# A fitted model's guesses for real and hypothetical materials (not first-principles results)

We ran ML-HSE06 hybrid DFT on Ce1 Nb1 O6 Sr2 [Fm-3m] and found that its predicted E_gap is 1.7 eV.